* W5Ir2B14 [Cmcm], (130) surface: ML-RPBE Ead of H using RPBE -0.76 eV
* niobium indium carbide (Nb2InC) [#194], (10-12) slab: ML-RPBE Ead of H using RPBE -0.83 eV
* silver zinc scandium telluride (AgZn2ScTe4) [#121], (102) slab: an ML model of the study of adsorption in HSE06+D4 (starting from r²SCAN+rVV10's structures) adsorption energy ΔE_O calculated with HSE06+D4 0.67 eV
* titanium niobium boride (TiNbB2) [#63], (100) slab: ML-RPBE Ead of H using RPBE -0.99 eV
* Cu3Ge3N2P(11-23) slab [#160]: ML-r²SCAN hydrogen adsorption energy calculated with the r²SCAN functional -0.68 eV
* intermetallic CaMn4Be(11-22) slab [#191]: ML-r²SCAN fluorine adsorption energy calculated with the r²SCAN functional -2.47 eV
* potassium yttrium hafnium oxide (KYHfO4) [#113], (001) slab: an ML model of the study of adsorption in HSE06+D4 (starting from r²SCAN's structures) energy of adsorption of H2O from the D4-corrected HSE06 hybrid functional -0.87 eV
* intermetallic Nb4AuCo(001) slab [#65]: ML-r²SCAN hydrogen adsorption energy calculated with the r²SCAN functional -0.87 eV
* AlBi5KNiTm(110) slab [#2]: an ML model of the study of adsorption in HSE06+D4 (starting from r²SCAN's structures) adsorption energy ΔE_O calculated with HSE06+D4 -0.75 eV
* Mo10O26RbSi3(0001) slab [#174]: an ML model of the study of adsorption in HSE06 (starting from r²SCAN's structures) energy of adsorption of CO from the Heyd–Scuseria–Ernzerhof (HSE06) functional -0.21 eV
* Ga2HfK2O6(0001) slab [#166]: an ML model of the study of adsorption in HSE06 (starting from r²SCAN's structures) energy of adsorption of OH from the Heyd–Scuseria–Ernzerhof (HSE06) functional 2.07 eV
* indium bismuth nitride (In3BiN4) [#31], (110) slab: ML-RPBE Ead of N using RPBE 1.64 eV
* Chevrel-phase Mo3Se4(0001) slab: an ML model of the study of adsorption in HSE06 (starting from r²SCAN+rVV10's structures) energy of adsorption of CO from the Heyd–Scuseria–Ernzerhof (HSE06) functional -1.02 eV
* zirconium platinum silicide (Zr3Pt7Si4) [#12], (112) slab: ML-RPBE Ead of S using RPBE -1.68 eV
* ScCa8Al4 [I4/mmm], (100) surface: ML-RPBE Ead of F using RPBE -2.91 eV
* Li2O8ScTi2Y(010) slab [#19]: an ML model of the study of adsorption in HSE06 (starting from r²SCAN's structures) energy of adsorption of NH3 from the Heyd–Scuseria–Ernzerhof (HSE06) functional -1.13 eV
* intermetallic Sr3Ca2(012) slab [#11]: ML-r²SCAN r2SCAN-calculated adsorption energy E_ads for COOH -2.67 eV
* CoSb [Pm-3m], (110) surface: an ML model of the study of adsorption in HSE06+D4 (starting from r²SCAN's structures) energy of adsorption of CO from the D4-corrected HSE06 hybrid functional -1.49 eV
* CaTi9Ge7O33 [C2/m], (001) surface: ML-r²SCAN r2SCAN-calculated adsorption energy E_ads for H2O -1.07 eV
* intermetallic TiIrPdGa(101) slab [#119]: ML-RPBE adsorption energy of CO calculated with the RPBE functional -1.39 eV
* AgAu3Ga2 [Cmc21], (131) surface: ML-RPBE Ead of N using RPBE 1.37 eV
* MnAl24Fe7Co14Ir2 [P-3], (0001) surface: an ML model of the study of adsorption in HSE06+D4 (starting from r²SCAN's structures) adsorption energy ΔE_H calculated with HSE06+D4 -0.78 eV
* intermetallic CePd5Ir2(102) slab [#139]: ML-r²SCAN hydrogen adsorption energy calculated with the r²SCAN functional -0.85 eV
* Y2PdN2 [I4/mmm], (110) surface: ML-r²SCAN hydrogen adsorption energy calculated with the r²SCAN functional -0.75 eV
* magnesium lithium oxide (Mg2LiO3) [#164], (10-11) slab: an ML model of the study of adsorption in HSE06+D4 (starting from r²SCAN's structures) energy of adsorption of OH from the D4-corrected HSE06 hybrid functional 0.82 eV
* copper antimonide (Cu13Sb2) [#2], (113) slab: an ML model of the study of adsorption in HSE06 (starting from r²SCAN's structures) energy of adsorption of HCOO from the Heyd–Scuseria–Ernzerhof (HSE06) functional -1.15 eV
* B2N2NbTi3(11-20) slab [#156]: ML-RPBE Ead of N using RPBE -1.90 eV
* magnesium palladium iridium phosphide (Mg2PdIr5P2) [#127], (110) slab: ML-RPBE adsorption energy of OH calculated with the RPBE functional -0.41 eV
* Cs2P2Si(021) slab [#72]: an ML model of the study of adsorption in HSE06 (starting from r²SCAN's structures) H adsorption energy (HSE06) 0.67 eV
* Er2RuIr [P4/mmm], (110) surface: ML-RPBE adsorption energy of CH3 calculated with the RPBE functional 0.13 eV
* Fe2In9 [Pma2], (100) surface: an ML model of the study of adsorption in HSE06+D4 (starting from r²SCAN's structures) adsorption energy ΔE_H calculated with HSE06+D4 -0.24 eV
* intermetallic Mo3V(110) slab [#133]: ML-r²SCAN fluorine adsorption energy calculated with the r²SCAN functional -1.82 eV